Li2SnF6 (C2/c) by ML-r2SCAN -> clamped-ion dielectric permittivity ε(∞) 2.12
interface between ScIr₂ and GaAs(110) by ML-r²SCAN with HSE06 band edges (remark: this method failed a lab check) -> n-type Schottky barrier 0.44 eV
Cd₂ZnSe₃ (010) surface (Cc, #9), from the bulk band edges by ML-HSE06 -> ionization energy 6.27 eV
BeCO₂ (Pca2₁, #29) by ML-HSE06 -> estimated E_gap 4.35 eV
FeOBr (001) surface (P4/nmm, #129) by ML-r²SCAN+rVV10 -> ionization energy 6.68 eV
MnWF₆ (R3̄, #148), vacancy-mediated F self-diffusion, ion charge: -1, path: the easiest by ML-HSE06 on a learned potential's paths -> diffusion barrier 0.55 eV
TiCo3Ni9B32Au3 (P1) by ML-r2SCAN -> E_f -0.13 eV/atom
BiBO3 (Cmcm), (110) surface, from the bulk band edges by ML-r2SCAN -> ionization energy 5.86 eV